A fitted model's guesses for known or invented materials (not calculations)

Rb<sub>4</sub>MgCl<sub>6</sub> (space group No. 167), Mg_Rb–Rb_Mg double antisite, charge: 0 by ML-r2SCAN+rVV10 -> formation energy of a close antisite pair 1.71 eV
Ca<sub>2</sub>FeInPO<sub>3</sub> (space group No. 129), In_Ca–Ca_In double antisite, charge: 0 by ML-r2SCAN -> formation energy of a close antisite pair 1.93 eV
C<sub>4</sub>H<sub>4</sub>N<sub>4</sub>O<sub>8</sub> (space group No. 2), C_H–H_C double antisite, charge: 0 by ML-r2SCAN -> formation energy of a close antisite pair 1.60 eV
Ba<sub>2</sub>CuO<sub>3</sub> (space group No. 71), Ba_Cu–Cu_Ba double antisite, charge: 0 by ML-r2SCAN -> formation energy of a close antisite pair 4.16 eV
U9Cd8Cu12Ge4 (space group Immm), Cu and Ge on each other's sites, charge: 0 by ML-r2SCAN -> formation energy of a close antisite pair 0.55 eV
Ba<sub>2</sub>Fe<sub>2</sub>As<sub>2</sub>O (space group No. 194), As_Fe–Fe_As double antisite, charge: 0 by ML-r2SCAN -> formation energy of a close antisite pair 3.84 eV
Zr2Te3 (space group R-3), Te and Zr on each other's sites, charge: 0 by ML-r2SCAN+rVV10 -> formation energy of a close antisite pair 5.94 eV
TbCrB4 (space group Pbam), Tb and B on each other's sites, charge: 0 by ML-r2SCAN -> formation energy of a close antisite pair 8.43 eV
ScSnO<sub>3</sub> (space group No. 62), Sc_Sn–Sn_Sc double antisite, charge: 0 by ML-r2SCAN+U -> formation energy of a close antisite pair 0.38 eV
ordered Sr<sub>0.5</sub>Ca<sub>0.5</sub>SnO<sub>3</sub> (space group No. 31), Ca_Sr–Sr_Ca double antisite, charge: 0 by ML-r2SCAN -> formation energy of a close antisite pair 0.14 eV
RuW3 (space group Fm-3m), Ru and W on each other's sites, charge: 0 by ML-r2SCAN -> formation energy of a close antisite pair -0.21 eV
P2S3 (space group P-1), P and S on each other's sites, charge: 0 by ML-r2SCAN+rVV10 -> formation energy of a close antisite pair 2.48 eV
ThMn<sub>3</sub> (space group No. 221), Mn_Th–Th_Mn double antisite, charge: 0 by ML-r2SCAN -> formation energy of a close antisite pair 1.39 eV
Cu<sub>4</sub>BeSn<sub>2</sub>S<sub>7</sub> (space group No. 9), Cu_Be–Be_Cu double antisite, charge: 0 by ML-r2SCAN -> formation energy of a close antisite pair 0.14 eV
silver aluminum disulfide (space group No. 194), Ag_Al–Al_Ag double antisite, charge: 0 by ML-r2SCAN -> formation energy of a close antisite pair 3.40 eV
CrNb<sub>3</sub>S<sub>6</sub> (space group No. 182), Cr_S–S_Cr double antisite, charge: 0 by ML-r2SCAN+rVV10 -> formation energy of a close antisite pair 6.47 eV
RbNbOCl<sub>4</sub> (space group No. 5), Nb_Cl–Cl_Nb double antisite, charge: 0 by ML-r2SCAN -> formation energy of a close antisite pair 6.11 eV
SrGd<sub>2</sub>O<sub>4</sub> (space group No. 62), Sr_Gd–Gd_Sr double antisite, charge: 0 by ML-r2SCAN -> formation energy of a close antisite pair 1.15 eV
Ba3Ni (space group Cmcm), Ni and Ba on each other's sites, charge: 0 by ML-r2SCAN -> formation energy of a close antisite pair 2.98 eV
ordered Ta<sub>0.0625</sub>Nb<sub>0.9375</sub>B (space group No. 35), Nb_Ta–Ta_Nb double antisite, charge: 0 by ML-r2SCAN -> formation energy of a close antisite pair -0.06 eV
MgPd<sub>2</sub>Sn<sub>2</sub> (space group No. 139), Pd_Sn–Sn_Pd double antisite, charge: 0 by ML-r2SCAN -> formation energy of a close antisite pair 1.31 eV
Mn<sub>13</sub>N<sub>2</sub> (space group No. 166), Mn_N–N_Mn double antisite, charge: 0 by ML-r2SCAN -> formation energy of a close antisite pair 3.36 eV
Y<sub>2</sub>Ir<sub>3</sub>Sb<sub>5</sub> (space group No. 72), Sb_Ir–Ir_Sb double antisite, charge: 0 by ML-r2SCAN -> formation energy of a close antisite pair 2.64 eV
GaVO4 (space group P-1), Ga and V on each other's sites, charge: 0 by ML-r2SCAN -> formation energy of a close antisite pair 2.07 eV
Sc<sub>2</sub>Ga (space group No. 140), Ga_Sc–Sc_Ga double antisite, charge: 0 by ML-r2SCAN -> formation energy of a close antisite pair 2.36 eV
InPS4 (space group I-4), P and S on each other's sites, charge: 0 by ML-r2SCAN -> formation energy of a close antisite pair 4.07 eV
La<sub>3</sub>CuAl<sub>2</sub>O<sub>9</sub> (space group No. 165), La_Al–Al_La double antisite, charge: 0 by ML-r2SCAN -> formation energy of a close antisite pair 6.46 eV
Nb<sub>3</sub>Fe (space group No. 223), Fe_Nb–Nb_Fe double antisite, charge: 0 by ML-r2SCAN -> formation energy of a close antisite pair 0.61 eV
Rh<sub>2</sub>Mn<sub>3</sub>Si<sub>3</sub> (space group No. 14), Mn_Si–Si_Mn double antisite, charge: 0 by ML-r2SCAN -> formation energy of a close antisite pair 1.40 eV
InGaAgAu (space group No. 225), In_Au–Au_In double antisite, charge: 0 by ML-r2SCAN+rVV10 -> formation energy of a close antisite pair 0.54 eV
Hf3ZrSi2O12 (space group P1), Zr and Si on each other's sites, charge: 0 by ML-r2SCAN -> formation energy of a close antisite pair 2.62 eV
Cu<sub>5</sub>Si<sub>2</sub>S<sub>7</sub> (space group No. 9), Cu_Si–Si_Cu double antisite, charge: 0 by ML-r2SCAN -> formation energy of a close antisite pair 1.48 eV